Estimated by a model fitted to DFT

Task: estimate the surrogate r2SCAN+rVV10 result for Zr(0001) on LaInO3(100) (orthorhombic perovskite structure) (remark: this method failed a lab check: a work of adhesion's change between two substrates).
Answer: work of interfacial separation per unit area 3.5 J m-2

Q: What does surrogate r2SCAN+rVV10 give for CuI(110) [F-43m] with a SrCl₂(111) [Fm-3m] overlayer?
A: The interface separation energy is 0.2 J m-2.